# Predictions of a model fitted to DFT for possibly hypothetical materials

1. Ca2Pt6In3 (space group P-62m): ML-r2SCAN meta-GGA plasma frequency 3.45 eV
2. BP(110) covered by TiNi<sub>2</sub>Ga: ML-r2SCAN with HSE06 band edges (remark: this method failed a lab check) electron barrier 1.37 eV